Estimates, from a fitted model

For each compound: ML-estimated volume per atom [Å³]; ML-estimated Debye temperature [K]; ML-estimated thermal conductivity λ [W m⁻¹ K⁻¹]
Sr2Fe2Si2O9 | 12.5 509 4.4
RbCu3O2 | 19.5 187 1.4
Ni2Pt3N | 12.4 270 21
Cl2GeTm | 26 207 9
NaNi2Si2 | 14.8 397 41
BaAl2Ge3N4O4 | 14.2 462 3.9
Rb2Te0.6Se0.4I6 | 43 109 0.35
monoclinic LaCu2BiO6 (C2/m) | 12.6 349 2.1
CsHoCdHgO4 | 17.6 222 1.7
SrLi2Cu2P2O9 | 11.1 486 2.6
Nd4TeS2O6 | 17.7 312 1.5
CsCSO3F3 | 17.9 162 0.9
Au3Sn | 18.3 144 41
Ba5Ti2SiP4O17 | 15.2 369 1.6
CrNiS4 (Cmcm) | 16.0 401 4.0
Rb2CdCrI2O12 | 16.4 245 1.2